Predictions of a model fitted to DFT for possibly hypothetical materials:

When a F_{O} center in Zn5B3O9F in Pnma, No. 62 (in the growth limit that most favours this defect) is calculated with ML-r²SCAN with HSE06 band edges (remark: further charges may be stable), the formation energy in the -1 charge state with the Fermi level at the valence band maximum is 6.47 eV.